Surrogate-model predictions

α-Al2O3, N occupying one O site paired with Na at an interstitial site at nearest-neighbour distance by estimated HSE06 (remark: shallow levels aren't counted) -> position of the +1/0 level above the VBM 2.38 eV
diamond cubic Si in Fd-3m, C interstitial directly beside one Cu atom in an interstitial position by ML-estimated HSE06 (remark: shallow levels aren't counted) -> (+1/0) level measured from the valence band maximum 0.45 eV